Crystal & Space group & Case & Functional & Phonon thermal diffusivity Dph [mm²/s] \\
\hline
tetragonal MnFeNbO6 & P4_2nm, tetragonal & at 300 kelvin & ML-r2SCAN+U & 2.82 \\